Estimates, from a fitted model

# ML-estimated band gap E_g [eV]; ML-estimated dielectric constant
ZnW0.8Mo0.2O4 | 3.4 16
Y0.97Sm0.03CuSSe | 2.1 14
Cs2Cu(SeO3)2 | 2.8 7.1
Hg0.05Ba1.762H2.618Br (P-3m1) | 2.9 10
P0.72Sb0.28 | 0.42 21
Mo0.64W0.36S2 | 2.0 12
K5SbPd6Se10 | 1.3 14
Li0.85Na0.15NbO3 | 3.7 43